Task: estimate the ML-r2SCAN+rVV10 result for TbS₂ [P2₁/c, No. 14] (evaluated at temperature T = 300 K).
Answer: lattice thermal diffusivity 1.57 mm²/s

Q: What does ML-r²SCAN give for RbAu(AsO₃)₄ [C2, No. 5] (evaluated at temperature T = 300 K)?
A: The lattice thermal diffusivity is 0.70 mm²/s.

Task: estimate the ML-r2SCAN+U result for Tb₂Ga₃Fe₈Bi₃O₂₄ [P1̄, No. 2] (evaluated at temperature T = 300 K).
Answer: lattice thermal diffusivity 1.01 mm²/s

Q: What does ML-r²SCAN give for Sr₅Li₂O₁₁ [P6₃/mmc, No. 194] (evaluated at temperature T = 300 K)?
A: The lattice thermal diffusivity is 0.81 mm²/s.

Task: estimate the ML-r²SCAN result for Na₃FeN₂ [Ibam, No. 72] (evaluated at temperature T = 300 K).
Answer: lattice thermal diffusivity 2.37 mm²/s

Task: estimate the ML-r2SCAN+rVV10 result for Ca3CdSe4 [Pmn21] (at 300 K).
Answer: lattice thermal diffusivity 2.00 mm²/s

Q: What does ML-r2SCAN+rVV10 give for Sc4Si3GeSe3S9 [R-3] (at 300 K)?
A: The lattice thermal diffusivity is 1.30 mm²/s.

Q: What does ML-r²SCAN give for ZnBe₇O₈ [P4̄2m, No. 111] (evaluated at temperature T = 300 K)?
A: The lattice thermal diffusivity is 21.0 mm²/s.

Q: What does ML-r2SCAN+rVV10 give for C₃₄H₂₈S₂ [P1̄, No. 2] (evaluated at temperature T = 300 K)?
A: The lattice thermal diffusivity is 1.06 mm²/s.

Q: What does ML-r²SCAN give for CaSnSi₃O₉ [P6̄c2, No. 188] (evaluated at temperature T = 300 K)?
A: The lattice thermal diffusivity is 2.25 mm²/s.

Task: estimate the ML-r²SCAN result for CaHfS₃ [Pnma, No. 62] (evaluated at temperature T = 300 K).
Answer: lattice thermal diffusivity 1.44 mm²/s

Q: What does ML-r²SCAN give for Ca2SnO2S2 [C2/m] (at 300 K)?
A: The lattice thermal diffusivity is 1.74 mm²/s.